Estimated by a model fitted to DFT

Task: estimate the surrogate r2SCAN+rVV10 result for tetragonal AgAlSe2(101) deposited on rhombohedral CuRhO2(01-12).
Answer: interface separation energy 1.7 J/m²